Properties predicted by machine learning for possibly hypothetical materials (not calculations)

MgGa2O4 (Pnma) by ML-r²SCAN → static dielectric constant 22.7
(01-12)-oriented CuPtSb₂ surface (P-3m1, trigonal) by ML-PBEsol → work function 4.64 eV
KNaTiO3 (C2/c) by ML-HSE06 → static dielectric constant 10.3
Zn₁₆GaGe₁₅N₃₂ (P1, triclinic) by ML-r²SCAN → phonon-limited resistivity at 300 K 33.7 μΩ cm